Surrogate-model predictions for real and hypothetical materials (not first-principles results):

ML-HSE06 run on ZnSeO3(10-17) surface (space group R-3c, #167), from the bulk band edges finished: ionisation energy = 7.6 eV
ML-r²SCAN+U run on Ra7La10Ti2Fe14O42 (space group P4/mmm, #123), at 300 K finished: k_L (no isotope scattering) = 2.9 W/m·K
ML-r²SCAN+rVV10 run on a-Si-Y-O-N (cation ratio Si:Y = 61:39, N/(N+O) = 0.15) (remark: a learned potential made the glass) finished: modulus of elasticity in tension = 102 GPa
ML-r²SCAN+rVV10 with HSE06 band edges run on HgMnTe2 (space group P-1, #2), missing Te atom (v_Te), in the growth that favours it most (remark: further charges may be stable) finished: formation energy (E_F = E_g/2) = 1.3 eV
ML-r²SCAN+D3 run on amorphous Sb11Si4Se85 (remark: a learned potential made the glass) finished: ΔE_form = 0.0 eV/atom
ML-r²SCAN run on a-InSnLaGaOx (In:Sn:La:Ga = 46:34:11:9) (remark: a learned potential made the glass) finished: ε_s = 16
ML-r²SCAN+rVV10 run on Cs10MoAs14O3SI2(0 1 1) surface (space group P1, #1) finished: surface formation energy = 0.2 J m⁻²
ML-r²SCAN run on YNiSb (space group P-3m1, #164) finished: plasma energy = 2.1 eV